La<sub>4</sub>Rh<sub>3</sub>(110) (I-43d) / ML-r2SCAN / surface energy per unit area 0.9 J/m²
barytocalcite barium calcium carbonate, Pt<sub>Ca</sub> center / ML-r2SCAN with HSE06 band edges (remark: further charges may be stable) / transition level ε(0/-) measured from the VBM 3.9 eV